Surrogate-model predictions

- Pm-3n V3Sb(111) on I4/mcm BaTe2(101): estimated r²SCAN+rVV10 (remark: this method failed a lab check: work of separation) ideal work of separation (W_sep) 2.98 J/m^2
- Ru (101̄1)/Cu₁₅Si₄ (110) stack: estimated r²SCAN+rVV10 ideal work of separation (W_sep) 4.62 J/m^2
- Cu₂CdSnTe₄ (103)/RbN₃ (100) stack: estimated r²SCAN+rVV10 ideal work of separation (W_sep) 0.25 J/m^2
- Ga₂Te₅ (121)/cubic ZnS (110) stack: estimated r²SCAN+rVV10 ideal work of separation (W_sep) 0.48 J/m^2